Estimated by a model fitted to DFT

[ML-predicted HSE06] cubic GaP, nearest-neighbor pair of fluorine in place of one phosphorus atom and a F_P substitution: charge-conserving binding energy for F_P(-2) + F_P(0) → F_P–F_P(-2) = 1.11 eV
[surrogate HSE06] alpha-Al2O3, substitutional In on the Al site and the S_O substitutional defect side by side: energy released by the reaction In_Al(-2) + S_O(0) → In_Al–S_O(-2) = 0.81 eV
[ML-estimated HSE06] monoclinic HfO2, C on Hf's site next to interstitial H (remark: shallow levels aren't counted): -1/-3 charge-state transition energy above the VBM = 4.71 eV
[surrogate HSE06] rutile SnO2, Te on O's site next to interstitial Ni (remark: shallow levels aren't counted): position of the +6/+4 level above the VBM = 0.09 eV
[surrogate HSE06] 2H-MoS2 in P63/mmc, B_Mo-Zr_Mo complex: complex binding energy for total charge -2 = 0.58 eV
[ML-predicted HSE06] 4H-SiC, complex of the C vacancy and one P atom in place of a host Si atom at nearest-neighbour separation: pair binding energy for a Fermi level at the valence band's top = -0.62 eV
[surrogate HSE06] α-SnO, Ag occupying one Sn site in the first coordination shell of the V_O defect: neutral binding energy = 0.68 eV
[surrogate HSE06] germanium, Au on Ge's site next to interstitial H: association energy for Au_Ge(-2) + H_i(+1) → Au_Ge–H_i(-1) = 1.29 eV
[surrogate HSE06] zinc-blende GaSb in F-43m, O on the Sb sublattice immediately neighbouring the N_Sb substitutional defect: binding energy with the Fermi level at the valence band's top = 0.32 eV
[ML-estimated r2SCAN] ZrO2 in P21/c, Se migration by the vacancy mechanism, monoclinic, on O's site, paired with a vacancy of O, charge +2: kinetic barrier to long-range diffusion = 2.35 eV
[surrogate HSE06] zinc-blende BAs, complex of N in place of one As atom and a S atom occupying an As site: equilibrium binding energy at the valence band's top = 0.21 eV
[ML-estimated HSE06] CuAu-I ordered InGaAs2 in P-4m2, Al substituting for Ga paired with Sn at an In site, an ordered alloy: reaction energy gain for Al_Ga(0) + Sn_In(+1) → Al_Ga–Sn_In(+1) = -0.02 eV
[estimated r2SCAN] NiSi in Pnma, Fe on Si moving with a neighbouring V_Si, orthorhombic: migration enthalpy = 1.77 eV
[ML-HSE06] crystalline InGaZnO4, with Ga and Zn ordered in rows, Hf substituting for Ga as a nearest neighbour of one Cr atom in an interstitial position: binding energy (positive if they attract) (Hf_Ga(+1) + Cr_i(+3) → Hf_Ga–Cr_i(+4)) = -0.99 eV
[ML-predicted r2SCAN] LiTaO3, mobile interstitial I carrying total charge +3, rhombohedral: long-range migration barrier = 1.85 eV
[ML-estimated HSE06] β-Ga2O3, gallium substituting for oxygen next to a Ti_Ga substitution: binding energy (positive if they attract) (between neutral defects) = 1.17 eV
[ML-r2SCAN] SiGe in F-43m, Sn interstitial in charge state +1, ordered zinc-blende: hopping barrier for long-range diffusion = 1.36 eV
[ML-estimated HSE06] rock-salt MgO, Ga at a site normally held by Mg adjacent to As substituting for O (remark: shallow levels aren't counted): +2/+1 level, VBM-referenced = 1.58 eV
[ML-estimated r2SCAN] zinc-blende ZnS, Si_Zn + V_Zn complex in the 0 charge state: rate-limiting migration barrier = 2.09 eV
[ML-estimated HSE06] HfZrO4 in Pc, nearest-neighbor pair of a Sc atom occupying a Zr site and a Li_Zr substitution, an ordered alloy: binding energy for E_F pinned at the conduction band's bottom = -0.37 eV
[ML-r2SCAN] Y2O3 in Ia-3, arsenic migration by the vacancy mechanism, bixbyite, on O's site, paired with a vacancy of O, charge +3: migration enthalpy = 2.07 eV
[ML-HSE06] hexagonal La2O3, Sb on La's site next to interstitial O (remark: shallow levels aren't counted): energy of the 0/-2 transition above the valence band top = 3.17 eV
[surrogate HSE06] bulk 2H-WSe2, Si atom occupying a W site next to a F interstitial: binding energy (Fermi level at mid-gap) = 0.05 eV
[estimated HSE06] wurtzite AlN, Ba on Al's site next to interstitial H: binding energy (attraction positive) for Ba_Al(-1) + H_i(-1) → Ba_Al–H_i(-2) = -0.18 eV
[estimated HSE06] ZrSiO4 in I41/amd, Al on Zr's site next to In on Zr's site (remark: shallow levels aren't counted): E_C − ε(+1/0) = 6.19 eV
[ML-estimated HSE06] diamond, C vacancy directly beside the B-on-C substitution (remark: shallow levels aren't counted): E(-2/-3) − E_VBM = 4.78 eV
[ML-predicted HSE06] rutile TiO2 in P42/mnm, interstitial Cr next to interstitial F: binding energy of the complex formed via Cr_i(+3) + F_i(+1) → Cr_i–F_i(+4) = 0.12 eV
[ML-HSE06] Si in Fd-3m, Co interstitial [-1], diamond-cubic: energy barrier for diffusion (excluding formation) = 0.37 eV
[ML-predicted HSE06] B4 ZnO, Ta on Zn's site next to Ti on Zn's site: energy gain upon Ta_Zn(+2) + Ti_Zn(+2) → Ta_Zn–Ti_Zn(+4) = -1.62 eV
[estimated HSE06] Sc2O3, Hf on the Sc site paired with a Sc vacancy carrying total charge -2, bixbyite: migration barrier = 3.18 eV
[surrogate HSE06] β-Si3N4, Fe-on-Si substitution in the first coordination shell of the C_Si substitutional defect: energy gain upon C_Si(+1) + Fe_Si(0) → C_Si–Fe_Si(+1) = 0.75 eV
[ML-HSE06] Cu2O, interstitial Hf, q = 0, cuprite: activation energy for migration = 0.92 eV